At the ML-DFT-LDA level, La<sub>4</sub>Ir [I4<sub>1</sub>/amd, no. 141] shows a modulus of rigidity of 16.6 GPa.